Task: estimate the ML model of the study of a defect (r2SCAN+rVV10, against HSE06's band edges) result for the Ga_Ge defect in triclinic Ge₄SeS₃ (space group P1̄) (remark: further charges may be stable).
Answer: defect formation energy for a midgap Fermi level, minimized over the allowed atomic chemical potentials 0.9 eV

Q: What does ML-DFT-r2SCAN give for orthorhombic Pb₅Eu₁₈Ca₅Br₁₆Cl₁₆ (space group Amm2)?
A: The ΔHf is -2.2 eV atom⁻¹.

Q: What does ML-DFT-r2SCAN give for the V_Zn[0] defect in orthorhombic Mo₃Zn₂MgO₁₂ (space group Cmcm) (Zn-rich limit)?
A: The formation energy is 7.0 eV.

Q: What does ML-r2SCAN+rVV10 with HSE06 band edges give for Au(111) on a Nb₂O₅(100) (B-type pentoxide structure) substrate?
A: The electron injection barrier is 0.5 eV.